amorphous Cu43Al27Hf16Te14 oxynitride with 50% N by ML-r2SCAN with HSE06's shift (remark: a learned potential made the glass; this method failed a lab check) -> estimated E_Tauc 2.9 eV